Machine-learning estimates, not calculations

With ML-r²SCAN+rVV10, we obtain for cubic ZnS(100)/cubic Cs2TeCl6(111) an interface separation energy of 0.26 J m-2.